Surrogate-model predictions

- 4H-SiC (space group P63mc), Mg on C's site next to Si on C's site: ML-hybrid DFT (HSE06) (remark: shallow levels aren't counted) E(+/2+) - E_VBM 0.76 eV
- o-hafnium(IV) oxide (space group Pca2_1), complex of silicon replacing oxygen and a vacant oxygen site (SiO–VO): estimated hybrid DFT (HSE06) (remark: shallow levels aren't counted) E_CBM - E(4−/2−) 0.54 eV